ML-DFT (r2SCAN) gives chalcopyrite GaAs0.5Sb0.5 (temperature: 300 K) a phonon thermal conductivity for a grain size of 100 nm of 8.0 W/(m K). ML-DFT (r2SCAN) gives Ge5Si11 [P1] (at 300 K) a phonon thermal conductivity for a grain size of 100 nm of 10.8 W/(m K). ML-DFT (r2SCAN) predicts that orthorhombic MnGdCsS3 [Cmcm, No. 63] (temperature: 300 K) has a phonon thermal conductivity for a grain size of 100 nm of 1.52 W/(m K). ML-r2SCAN+U gives orthorhombic PtFe2Zr7Sr2O20 [Cmcm, No. 63] (temperature: 300 K) a phonon thermal conductivity for a grain size of 100 nm of 2.04 W/(m K). ML-r2SCAN+rVV10 predicts that orthorhombic Cu2CsBr3 [Cmcm, No. 63] (temperature: 300 K) has a phonon thermal conductivity for a grain size of 100 nm of 0.413 W/(m K). ML-DFT (r2SCAN) gives orthorhombic AlSbO4 [Cmcm, No. 63] (temperature: 300 K) a phonon thermal conductivity for a grain size of 100 nm of 13.5 W/(m K). ML-DFT (r2SCAN) predicts that triclinic Pb3Si2B6O16 [P-1, No. 2] (temperature: 300 K) has a phonon thermal conductivity for a grain size of 100 nm of 1.51 W/(m K). ML-DFT (r2SCAN) predicts that monoclinic Sb2O5 [Cm, No. 8] (temperature: 300 K) has a phonon thermal conductivity for a grain size of 100 nm of 6.0 W/(m K). ML-DFT (r2SCAN) predicts that Ca2HfH8 [Imm2] (at 300 K) has a phonon thermal conductivity for a grain size of 100 nm of 3.99 W/(m K). ML-r2SCAN+rVV10 gives tetragonal ordered Hg0.5Zn0.5Se [P-4m2, No. 115] (temperature: 300 K) a phonon thermal conductivity for a grain size of 100 nm of 1.11 W/(m K). ML-r2SCAN+U gives monoclinic ZnMn4Mg3O8 [Pm, No. 6] (temperature: 300 K) a phonon thermal conductivity for a grain size of 100 nm of 6.6 W/(m K). ML-r2SCAN+U gives trigonal Co3ScGe4O14 [P3m1, No. 156] (temperature: 300 K) a phonon thermal conductivity for a grain size of 100 nm of 7.2 W/(m K). ML-DFT (r2SCAN) gives monoclinic VLuSrF10 [P21/m, No. 11] (temperature: 300 K) a phonon thermal conductivity for a grain size of 100 nm of 1.05 W/(m K). ML-DFT (r2SCAN) gives triclinic Nb2Sc12Ca13O36 [P1, No. 1] (temperature: 300 K) a phonon thermal conductivity for a grain size of 100 nm of 2.54 W/(m K). ML-DFT (r2SCAN) predicts that cubic Yb3RbF10 [Fm-3m, No. 225] (temperature: 300 K) has a phonon thermal conductivity for a grain size of 100 nm of 2.08 W/(m K). ML-DFT (r2SCAN) predicts that Na2SiB3 [R-3m] (at 300 K) has a phonon thermal conductivity for a grain size of 100 nm of 5.1 W/(m K). ML-DFT (r2SCAN) gives monoclinic RuAcSr2O6 [P21/c, No. 14] (temperature: 300 K) a phonon thermal conductivity for a grain size of 100 nm of 1.61 W/(m K). ML-r2SCAN+rVV10 gives tetragonal Zn2HgMg2Te5 [I-4m2, No. 119] (temperature: 300 K) a phonon thermal conductivity for a grain size of 100 nm of 1.40 W/(m K). ML-r2SCAN+rVV10 predicts that cubic ordered GaSb0.75P0.25 [P-43m, No. 215] (temperature: 300 K) has a phonon thermal conductivity for a grain size of 100 nm of 8.8 W/(m K). ML-r2SCAN+rVV10 predicts that trigonal ordered Mg0.5Zn0.5Se [P3m1, No. 156] (temperature: 300 K) has a phonon thermal conductivity for a grain size of 100 nm of 7.0 W/(m K). ML-r2SCAN+U gives tetragonal CoSrO2 [P4/mmm, No. 123] (temperature: 300 K) a phonon thermal conductivity for a grain size of 100 nm of 5.4 W/(m K). ML-r2SCAN+rVV10 predicts that orthorhombic AlScSr2S5 [Cmc21, No. 36] (temperature: 300 K) has a phonon thermal conductivity for a grain size of 100 nm of 2.03 W/(m K). ML-DFT (r2SCAN) predicts that triclinic Sn8ZnBa4O21 [P-1, No. 2] (temperature: 300 K) has a phonon thermal conductivity for a grain size of 100 nm of 2.62 W/(m K). ML-r2SCAN+U gives orthorhombic Fe2ZnCaF8 [Cmmm, No. 65] (temperature: 300 K) a phonon thermal conductivity for a grain size of 100 nm of 3.27 W/(m K).